Estimates, from a fitted model

Columns: ML-estimated elastic constant C33 [GPa]; ML-estimated incompressibility [gigapascals]; ML-estimated volume per atom [Å³]; ML-estimated highest optical phonon frequency [THz]
YZn2PN4 | 268 163 11.62 29.6
Tl₃Te₃As | 29.6 18.0 32.5 5.71
Ti0.9W0.1B2 | 468 259 8.56 26.8
EuRb₃Cl₅ | 35.7 18.0 35.3 5.92
Al₀.₈₅Sc₀.₁₅N | 305 184 10.85 24.7
Sm₂Ge₂O₇ | 248 139 13.20 25.9
Na₁₄Co₂O₉ | 93 55 14.45 15.8